Surrogate-model predictions

Within ML-predicted HSE06, Sn on Ga's site next to Zr on Ga's site in wurtzite GaN (P63mc) is found to have a binding energy (positive if they attract) (Sn_Ga(+1) + Zr_Ga(+1) + e⁻ → Sn_Ga–Zr_Ga(+1)) of -0.31 eV.
Substitutional Y on the Hf site paired with a single Be interstitial at nearest-neighbour distance in polar orthorhombic HfO2 was studied in ML-predicted HSE06, where its reaction energy gain for Y_Hf(-1) + Be_i(-2) → Y_Hf–Be_i(-3) equals 0.05 eV.